Properties predicted by machine learning

Compound & Symmetry & Theory & E$_{f}$ [eV per atom] \\
\hline
Ca5MgIn6 & Immm & ML-DFT (r2SCAN) & -0.50 \\
Cs$_{2}$Cd$_{2}$Bi$_{4}$Te$_{9}$ & C2/m & ML-HSEsol & -0.52 \\
CaMn$_{2}$Al$_{5}$P$_{5}$S$_{3}$ & I4$_{1}$/a & ML-DFT (r2SCAN) & -0.97 \\
Co2Pt3Cu & P4/mmm & ML-DFT (r2SCAN) & -0.15 \\
MnCo$_{2}$GaC & P4/mmm & ML-DFT (r2SCAN) & -0.01 \\
Co$_{2}$Ni$_{2}$Pt$_{5}$ & P4/mmm & ML-DFT (r2SCAN) & -0.12 \\
TiNiSb & P$\bar{6}$m2 & ML-r2SCAN+rVV10 & -0.45 \\
MnAl$_{3}$Co$_{10}$B$_{5}$ & P1 & ML-DFT (r2SCAN) & -0.32 \\
BaInAgF$_{6}$ & Pccn & ML-DFT (r2SCAN) & -2.90 \\
NdHf$_{3}$S$_{6}$ & Cmcm & ML-r2SCAN+rVV10 & -1.94 \\
HfFeGaH & P4/nmm & ML-DFT (r2SCAN) & -0.35 \\
Zn$_{12}$W$_{11}$MoO$_{48}$ & C2 & ML-r2SCANh & -2.09 \\
LiMgLaTe3 & C2221 & ML-HSE06+D3 & -1.37 \\
Nb3Si5 & P21/c & ML-DFT (r2SCAN) & -0.52 \\
KPt$_{2}$S$_{2}$ & I4/mmm & ML-DFT-PBEsol & -0.53 \\
Ge$_{3}$As$_{8}$WO$_{28}$ & Immm & ML-r2SCAN+U & -1.50 \\